Estimates for ideal, clean interfaces

hexagonal VP(10-10)/trigonal IrGe4(0001) interface; ML-estimated r2SCAN+rVV10; ideal work of separation (W_sep) 2 J/m^2
P63/mmc C(0001) on R-3m CaCN2(11-20); ML-estimated r2SCAN+rVV10 (remark: this method failed a lab check: work of separation); ideal work of separation (W_sep) 0.3 J/m^2
Fe(110) on YB-terminated YB2(11−21) (aluminium diboride type); ML-estimated r2SCAN+rVV10 (remark: this method has passed no lab check, and failed one on pairs that react); separation work 4.1 J/m^2
tetragonal Ta2Ni(211)/PbFCl-type NdSF(001) interface; ML-estimated r2SCAN+rVV10 (remark: this method failed a lab check: work of separation); ideal work of separation (W_sep) 2.2 J/m^2
β-MoTe2(001)/monoclinic HgCdO2(100) interface; ML-estimated r2SCAN+rVV10 (remark: this method failed a lab check: work of separation); ideal work of separation (W_sep) 0.5 J/m^2
Pm-3m Ti3InN(110) on P6422 TaSi2(10-10); ML-estimated r2SCAN+rVV10; ideal work of separation (W_sep) 4.4 J/m^2
tetragonal VNi3(101)/tetragonal Th2N2Te(101) interface; ML-estimated r2SCAN+rVV10 (remark: this method failed a lab check: work of separation); ideal work of separation (W_sep) 2.4 J/m^2
trigonal ZrTe2(0001)/rhombohedral LaAlO3(0001) interface; ML-estimated r2SCAN+rVV10 (remark: this method failed a lab check: work of separation); ideal work of separation (W_sep) 0.3 J/m^2
tetragonal AgGaS2(103)/orthorhombic BaTiO3(010) interface; ML-estimated r2SCAN+rVV10; ideal work of separation (W_sep) 0.6 J/m^2
CsCl-type HoHg(100)/rock-salt ThP(100) interface; ML-estimated r2SCAN+rVV10; ideal work of separation (W_sep) 2 J/m^2
Na(110) on ZnWO4(010) (wolframite type); ML-estimated r2SCAN+rVV10 (remark: this method failed a lab check: a work of adhesion's change between two substrates); separation work 0.9 J/m^2
P63/mmc Ru(0001) on Pnma Li3PO4(100); ML-estimated r2SCAN+rVV10 (remark: this method failed a lab check: work of separation); ideal work of separation (W_sep) 0.6 J/m^2
β-Mo2N(101)/cubic Ar(110) interface; ML-estimated r2SCAN+rVV10 (remark: this method failed a lab check: work of separation); ideal work of separation (W_sep) 0.3 J/m^2
tetragonal SnO2(100)/orthorhombic Si2N2O(110) interface; ML-estimated r2SCAN+rVV10; ideal work of separation (W_sep) 2.1 J/m^2
perovskite KTaO3(110)/orthorhombic Sr2Nb2O7(010) interface; ML-estimated r2SCAN+rVV10; ideal work of separation (W_sep) 1 J/m^2
hexagonal GaN(11-20)/olivine-type Ca2GeO4(100) interface; ML-estimated r2SCAN+rVV10; ideal work of separation (W_sep) 1.2 J/m^2